Machine-learning estimates for possibly hypothetical materials.

Within ML-DFT (r2SCAN), the (221) B2 RbH surface is found to have an E$_{vac}$ − E$_{VBM}$ of 3.34 eV.
Within ML-r2SCAN+rVV10, the (310) Sr$_2$Zr$_2$N$_2$S$_3$ surface [No. 12] is found to have an E$_{vac}$ − E$_{VBM}$ of 4.60 eV.
Within ML-DFT (r2SCAN), the (001) FrNaTe surface [No. 129] is found to have an E$_{vac}$ − E$_{VBM}$ of 3.08 eV.
the (100) Sr$_7$U$_2$Hg$_2$N$_{10}$ surface [No. 119] was studied in ML-DFT (r2SCAN), where its E$_{vac}$ − E$_{VBM}$ equals 2.94 eV.
The (010) surface of Ba3YN3 [P21/c] was studied in ML-r2SCAN+rVV10, where its E$_{vac}$ − E$_{VBM}$ equals 1.91 eV.
The (001) surface of SrZnSn2O6 [P-1] was studied in ML-DFT (r2SCAN), where its E$_{vac}$ − E$_{VBM}$ equals 4.64 eV.
The (011) surface plane of CaCu(AsO$_4$)(OH) [No. 4] was studied in ML-DFT (r2SCAN), where its E$_{vac}$ − E$_{VBM}$ equals 5.83 eV.
the (110) PbSn$_2$S$_6$ surface [No. 123] was studied in ML-DFT (r2SCAN), where its E$_{vac}$ − E$_{VBM}$ equals 6.03 eV.
Within ML-DFT (r2SCAN), the (102) surface of LiSr2(CN2)I3 [P21/c] is found to have an E$_{vac}$ − E$_{VBM}$ of 5.78 eV.
Within ML-DFT (r2SCAN), the (001) surface of K8C2I3Br3 [Pmmn] is found to have an E$_{vac}$ − E$_{VBM}$ of 4.03 eV.
the (110) AlPO$_4$ surface [No. 216] was studied in ML-DFT (r2SCAN), where its E$_{vac}$ − E$_{VBM}$ equals 8.17 eV.
Within ML-r2SCAN+rVV10, the (121) Sr$_5$Al$_2$Sb$_6$ surface [No. 62] is found to have an E$_{vac}$ − E$_{VBM}$ of 3.82 eV.
Within ML-r2SCAN+rVV10, the (101) AgAsS surface [No. 82] is found to have an E$_{vac}$ − E$_{VBM}$ of 5.09 eV.
the (232) RbPaOCl$_4$ surface [No. 1] was studied in ML-r2SCAN+rVV10, where its E$_{vac}$ − E$_{VBM}$ equals 7.70 eV.
The (101) surface of SiAs2O4 [P42/m] was studied in ML-r2SCAN+rVV10, where its E$_{vac}$ − E$_{VBM}$ equals 6.28 eV.
Within ML-r2SCAN+U, the (10$\bar{1}$7) CaNi(CO$_3$)$_2$ surface [No. 148] is found to have an E$_{vac}$ − E$_{VBM}$ of 6.31 eV.
the (010) Ca$_2$CeO$_4$ surface [No. 55] was studied in ML-DFT (r2SCAN), where its E$_{vac}$ − E$_{VBM}$ equals 4.76 eV.
the (123) AlAsO$_4$ surface [No. 84] was studied in ML-DFT (r2SCAN), where its E$_{vac}$ − E$_{VBM}$ equals 8.07 eV.
The (10-2) surface of NbPO5 [P21/m] was studied in ML-r2SCAN+rVV10, where its E$_{vac}$ − E$_{VBM}$ equals 8.79 eV.
Within ML-DFT (r2SCAN), the (311̄) facet of Rb₃Ca₂USe₆ [#12] is found to have an E$_{vac}$ − E$_{VBM}$ of 4.18 eV.
the (10$\bar{1}$0) Rb$_2$Ni$_2$Si$_2$O$_7$ surface [No. 193] was studied in ML-r2SCAN+U, where its E$_{vac}$ − E$_{VBM}$ equals 3.93 eV.
the (001) SrInNbO$_5$ surface [No. 15] was studied in ML-DFT (r2SCAN), where its E$_{vac}$ − E$_{VBM}$ equals 5.88 eV.
the (10$\bar{2}$) SnP$_4$O$_{12}$ surface [No. 2] was studied in ML-r2SCAN+rVV10, where its E$_{vac}$ − E$_{VBM}$ equals 8.42 eV.
Within ML-DFT (r2SCAN), the (102) Cu$_2$Lu$_2$O$_5$ surface [No. 2] is found to have an E$_{vac}$ − E$_{VBM}$ of 4.88 eV.
the (101) Sr$_3$Al$_2$N$_4$ surface [No. 52] was studied in ML-DFT (r2SCAN), where its E$_{vac}$ − E$_{VBM}$ equals 2.17 eV.
Within ML-DFT (r2SCAN), the (010) BeIn$_3$As$_3$Te surface [No. 31] is found to have an E$_{vac}$ − E$_{VBM}$ of 5.11 eV.
The (110) surface of Lu2CdS4 [I-42d] was studied in ML-DFT (r2SCAN), where its E$_{vac}$ − E$_{VBM}$ equals 6.36 eV.
the (051) Gd$_2$O$_3$ surface [No. 44] was studied in ML-DFT (r2SCAN), where its E$_{vac}$ − E$_{VBM}$ equals 5.19 eV.
the (10$\bar{1}$0) Be$_{19}$P$_2$N$_{10}$Te surface [No. 194] was studied in ML-DFT (r2SCAN), where its E$_{vac}$ − E$_{VBM}$ equals 4.61 eV.
the (20$\bar{1}$) AlMoO$_4$ surface [No. 12] was studied in ML-r2SCAN+U+rVV10, where its E$_{vac}$ − E$_{VBM}$ equals 6.46 eV.
Within ML-DFT (r2SCAN), the (01$\bar{1}$8) Ca$_3$Cd$_2$As$_2$Se$_2$ surface [No. 166] is found to have an E$_{vac}$ − E$_{VBM}$ of 4.12 eV.
Within ML-DFT (r2SCAN), the (321) Sr$_3$HfO$_5$ surface [No. 2] is found to have an E$_{vac}$ − E$_{VBM}$ of 4.05 eV.